| crystal | functional | unrelaxed work of separation W$_{sep}$ [J m⁻²] |
|---|---|---|
| AuAl$_2$(111)/BiOI monolayer | ML-r2SCAN+rVV10 | 0.3 |
| monolayer BiOI on NbS2 | ML-r2SCAN+rVV10 | 0.3 |
| Pt(100)/ZrS$_3$ monolayer | ML-r2SCAN+rVV10 | 2.4 |
| Ni(110)/InSe monolayer | ML-r2SCAN+rVV10 | 1.7 |
| Ag(111)/PdS$_2$ monolayer | ML-r2SCAN+rVV10 | 0.8 |
| NiSi$_2$(111)/SnSe monolayer | ML-r2SCAN+rVV10 | 1.0 |
| monolayer WSSe (S side down) on Tl(0001) | ML-r2SCAN+rVV10 | 0.5 |
| Nb(110)/MoSe$_2$ monolayer | ML-r2SCAN+rVV10 | 1.7 |
| AuAl$_2$(111)/h-BN monolayer | ML-r2SCAN+rVV10 | 0.3 |
| NbS$_2$/GaTe monolayer | ML-r2SCAN+rVV10 | 0.3 |
| Al(111)/MoSSe monolayer (S side down) | ML-r2SCAN+rVV10 | 0.5 |
| Cu(110)/Bi$_2$Se$_3$ monolayer | ML-r2SCAN+rVV10 | 1.6 |
| Ir(110)/antimonene monolayer | ML-r2SCAN+rVV10 | 3.7 |
| Zn(10-10)/arsenene monolayer | ML-r2SCAN+rVV10 | 0.4 |
| Rh(110)/PdS$_2$ monolayer | ML-r2SCAN+rVV10 | 2.5 |
| monolayer BiOCl on TiSe2 | ML-r2SCAN+rVV10 | 0.2 |
| Ag(110)/PdSe$_2$ monolayer | ML-r2SCAN+rVV10 | 1.0 |
| monolayer GaTe on VTe2 | ML-r2SCAN+rVV10 | 0.2 |
| Bi(0001)/HfSe$_2$ monolayer | ML-r2SCAN+rVV10 | 0.3 |
| Ru(0001)/GeS monolayer | ML-r2SCAN+rVV10 | 2.5 |
| monolayer BiOCl on Mo(111) | ML-r2SCAN+rVV10 | 0.8 |
| Nb(100)/PdSe$_2$ monolayer | ML-r2SCAN+rVV10 | 6.2 |
| Cd(0001)/PbI$_2$ monolayer | ML-r2SCAN+rVV10 | 0.3 |
| Tl(10-10)/SnS monolayer | ML-r2SCAN+rVV10 | 0.5 |